Provenance: each value below was estimated by a machine-learned model emulating the named method, and none was calculated or measured. Some random noise has been added.

With exchange and correlation described by ML-predicted r2SCAN, the bulk-to-interface transfer energy (dopant energy at the best interface site minus that in the semiconductor) for an extra Pt atom between lattice sites located at the Si(110)/YZn boundary (remark: an idealized interface) is -2.7 eV.
For the Fe interstitial placed at the YSi (CrB type)-on-SiGe(001) interface (remark: an idealized interface), the interfacial segregation energy expected from ML-predicted r2SCAN is about -2.8 eV.
The ML-predicted r2SCAN value of the solute segregation energy (energy with the dopant at its preferred interface site less that with it in the semiconductor) for an interstitial Na atom at the ZrVSi/Si(110) interface (remark: an idealized interface) is about -0.47 eV.
For substitutional P on the Si site at the amorphous Y0.8Al0.2O1.5/Si(001) interface (remark: an idealized interface; a learned potential made the glass), the segregation energy per atom (most stable interface position minus a position inside the semiconductor) at the ML-predicted r2SCAN level of theory is -0.4 eV.
Entry for the S_Si substitutional defect at the interface that Si(001) forms with PdGe (remark: an idealized interface): ML-predicted r2SCAN best-site segregation energy (interface minus semiconductor interior) = about -2.1 eV.
The predicted minimum segregation energy (interface minus semiconductor interior, at the most favourable site) for a single Sb atom replacing Si at the interface that Si(111) forms with ZrAs (remark: an idealized interface), using ML-predicted r2SCAN, is about -0.5 eV.
The ML-predicted r2SCAN value of the interface segregation energy for Be at a site normally held by Si at the Si(111) face beneath a layer of PtGe (remark: an idealized interface) is -1.9 eV.
For an interface between Pt and Si(001) containing the Li_i defect (remark: an idealized interface), the best-site segregation energy at the ML-predicted r2SCAN level of theory is -1.07 eV.
The ML-predicted r2SCAN prediction for the dopant segregation energy (best interface site relative to the semiconductor interior, negative if the interface is preferred) of Se substituting for Si at the plane of contact between Ti2Cu3 and Si(001) (remark: an idealized interface) is -2.4 eV.
ML-predicted r2SCAN | one Fe atom in an interstitial position at the interface of SiGe(110) with an overlayer of Sc3Si5 (AlB2 type with ordered vacancies) (remark: an idealized interface) | segregation energy (minimum dopant energy over interface sites minus its energy within the semiconductor) | -3.2 eV
Turning to a single B atom replacing Si at the plane of contact between Sr5Si3 and SiGe(001) (remark: an idealized interface), the ML-predicted r2SCAN solute segregation energy (energy with the dopant at its preferred interface site less that with it in the semiconductor) amounts to -0.4 eV.
[ML-predicted r2SCAN] The bulk-to-interface segregation energy for N on the Si sublattice sitting between the BaGe film and the Si(001) surface (remark: an idealized interface) is -1.70 eV.
